Wherever a method is named below, the value is a machine-learned estimate of what it would give, not a calculation or measurement. Some random noise has been added.

For an extra Hf atom between lattice sites with the Mn_Mo substitutional defect as its nearest neighbour in bulk 2H-MoS2, the neutral-pair binding energy at the estimated HSE06 level of theory is 1.3 eV.
The defect-pair binding energy that estimated HSE06 assigns to monolayer MoTe2 with an extra Zr atom on the monolayer sitting right next to one Ta atom in place of a host Te atom (remark: all defects neutral) is 1.3 eV.
Estimated HSE06 predicts the pair binding energy (energy of the isolated neutral defects minus that of the neutral pair) for SiGe containing one Pd atom in place of a host Ge atom and an interstitial S atom as nearest neighbours to be 1.2 eV.
Note that the estimated HSE06 neutral binding energy (referenced to the two isolated neutral defects, positive if pairing is favoured) for SiGe, ordered as zinc blende (the real alloy is random) containing interstitial W and La occupying one Si site as nearest neighbours is about 2.2 eV.
Checked the estimated r2SCAN bulk-to-interface transfer energy (dopant energy at the best interface site minus that in the semiconductor) for the Sr5Ge3 (relaxed from COD 8101451)/Si(110) heterointerface hosting the Mg-on-Si substitution (remark: an idealized interface) and got -3.35 eV.
